Estimated by a model fitted to DFT

- P4_2/mnm MoO2 (101)/P6_3mc AlN (11-20) stack: ML-r2SCAN+rVV10 (remark: this method failed a lab check: work of separation) work of separation 3.27 J/m²
- Pm-3n V3Si (100)/Fm-3m LaSb (100) stack: ML-r2SCAN+rVV10 work of separation 2.55 J/m²
- Pm-3m ZrIr3(100) on P4/mmm NbIr(100): ML-r2SCAN+rVV10 work of separation 5.57 J/m²
- P2_1/m ZrTe3 (001)/Fd-3m MgAl2O4 (110) stack: ML-r2SCAN+rVV10 (remark: this method failed a lab check: work of separation) work of separation 0.41 J/m²
- P4/nmm TaMoN (001)/I-42d CuInTe2 (001) stack: ML-r2SCAN+rVV10 (remark: this method failed a lab check: work of separation) work of separation 0.91 J/m²
- Pm-3m MgPd (100)/I4/mmm Ba2ZnN2 (101) stack: ML-r2SCAN+rVV10 (remark: this method failed a lab check: work of separation) work of separation 1.14 J/m²
- Pm-3m ZrRu (100)/R-3 MgPSe3 (0001) stack: ML-r2SCAN+rVV10 (remark: this method failed a lab check: work of separation) work of separation 3.07 J/m²
- Sr (001)/Ta2B (101): ML-r2SCAN+rVV10 (remark: this method has passed no lab check, and failed one on pairs that react) work of separation 1.87 J/m²
- Pnma Ni2Si(001) on Fm-3m DyH2(111): ML-r2SCAN+rVV10 work of separation 2.56 J/m²
- Cmcm TiSi2(010) on P63/mmc Pm(0001): ML-r2SCAN+rVV10 work of separation 3.13 J/m²
- P6/mmm YSi2 (11-20)/Pbcn MgTe2O5 (010) stack: ML-r2SCAN+rVV10 (remark: this method failed a lab check: work of separation) work of separation 0.89 J/m²
- Fm-3m TaC(100) on R-3c AlF3(01-12): ML-r2SCAN+rVV10 (remark: this method failed a lab check: work of separation) work of separation 0.55 J/m²
- Cr (110)/NbSi2 (11−21): ML-r2SCAN+rVV10 (remark: this method has passed no lab check, and failed one on pairs that react) work of separation 4.02 J/m²
- Pm-3m Pd3Sn (111)/P3_221 SiO2 (10-10) stack: ML-r2SCAN+rVV10 (remark: this method failed a lab check: work of separation) work of separation 1.83 J/m²
- I4/mcm CuAl2 (110)/Fm-3m Pd (111) stack: ML-r2SCAN+rVV10 work of separation 4.75 J/m²
- Pm-3m NdCd(100) on Fm-3m ThN(100): ML-r2SCAN+rVV10 work of separation 2.68 J/m²